Estimated by a model fitted to DFT

With ML-estimated r2SCAN+rVV10, we obtain for Pm-3m TiTc(100) on P-3m1 Ti2O(0001) a work of separation of 5.9 J/m². Calculations on an orthorhombic TiGe2 (010)/rhombohedral Bi (0001) stack with ML-estimated r2SCAN+rVV10 yield a work of separation of 0.7 J/m². With ML-estimated r2SCAN+rVV10, we obtain for a tetragonal ThOSe (001)/cubic PtP2 (100) stack a work of separation of 1.2 J/m². With ML-estimated r2SCAN+rVV10, we obtain for a monoclinic TaAs2 (10-1)/orthorhombic VB (010) stack a work of separation of 3.1 J/m². With ML-estimated r2SCAN+rVV10, we obtain for a cubic HfB12 (110)/hexagonal MoC (11-20) stack a work of separation of 4.7 J/m². Calculations on a trigonal Ti2O (0001)/hexagonal PtSn (10-11) stack with ML-estimated r2SCAN+rVV10 yield a work of separation of 4.1 J/m². Calculations on a tetragonal Nb3B2 (100)/orthorhombic Cu2GeTe3 (010) stack with ML-estimated r2SCAN+rVV10 yield a work of separation of 3 J/m². Calculations on a C15 ScNi2 (110)/trigonal TiTe2 (0001) stack with ML-estimated r2SCAN+rVV10 yield a work of separation of 2.1 J/m². With ML-estimated r2SCAN+rVV10, we obtain for a cubic LaRh2 (111)/rhombohedral La4Ti3O12 (0001) stack (remark: this method failed a lab check: work of separation) a work of separation of 1.9 J/m². With ML-estimated r2SCAN+rVV10, we obtain for R3c ZnSnO3(11-20) on Fm-3m LiBr(110) a work of separation of 0.9 J/m². Calculations on a hexagonal WB2 (0001)/zircon-type CaCrO4 (110) stack with ML-estimated r2SCAN+rVV10 (remark: this method failed a lab check: work of separation) yield a work of separation of 2.9 J/m². With ML-estimated r2SCAN+rVV10, we obtain for Ba (110) in contact with TaN-terminated ε-TaN-type TaN (11−21) (remark: this method has passed no lab check, and failed one on pairs that react) a work of separation of 2 J/m². With ML-estimated r2SCAN+rVV10, we obtain for a hexagonal Hf (10-10)/cubic Cu3Au (111) stack a work of separation of 3.7 J/m². Calculations on a cubic Ca (100)/cubic PtAl (100) stack with ML-estimated r2SCAN+rVV10 yield a work of separation of 2.2 J/m². Calculations on a fcc Au (111)/tetragonal CuAu (101) stack with ML-estimated r2SCAN+rVV10 yield a work of separation of 2.5 J/m². With ML-estimated r2SCAN+rVV10, we obtain for a CsCl-type NdCd (100)/cubic LaNi2 (111) stack a work of separation of 2.5 J/m². Calculations on a PbFCl-type BaHCl (001)/tetragonal AlInAs2 (100) [zincblende (110)] stack with ML-estimated r2SCAN+rVV10 yield a work of separation of 0.2 J/m². Calculations on Mg (0001) in contact with PbWO4 (001) with ML-estimated r2SCAN+rVV10 (remark: this method failed a lab check: a work of adhesion's change between two substrates) yield a work of separation of 0.8 J/m². Calculations on Al3Sc (111) in contact with SrO-terminated SrTiO3 (001) with ML-estimated r2SCAN+rVV10 (remark: this method failed a lab check: a work of adhesion's change between two substrates) yield a work of separation of 0.9 J/m². Calculations on Im-3m Nb(100) on P-3m1 Pr2O2S(01-11) with ML-estimated r2SCAN+rVV10 (remark: this method failed a lab check: work of separation) yield a work of separation of 1.7 J/m². With ML-estimated r2SCAN+rVV10, we obtain for Al(111) on CaTiO3(001) (orthorhombic perovskite structure) (remark: this method failed a lab check: a work of adhesion's change between two substrates) a work of separation of 1.1 J/m². Calculations on a rutile IrO2 (110)/orthorhombic MgSiN2 (100) stack with ML-estimated r2SCAN+rVV10 (remark: this method failed a lab check: work of separation) yield a work of separation of 2.6 J/m². Calculations on Cmcm YSi(111) on Pm-3m RuAl(100) with ML-estimated r2SCAN+rVV10 yield a work of separation of 5.1 J/m². Calculations on a γ′-Cu3Al (001)/tetragonal Ga2Te5 (100) stack with ML-estimated r2SCAN+rVV10 (remark: this method failed a lab check: work of separation) yield a work of separation of 0.9 J/m².